Surrogate-model predictions

[ML-estimated r2SCAN+rVV10] YNiBi(110) covered by tetragonal BaTiO3(110): work of separation = 1.61 J/m2
[ML-estimated r2SCAN+rVV10] AlSb(110) covered by IrSi(101) (remark: this method failed a lab check: work of separation): work of separation = 1.73 J/m2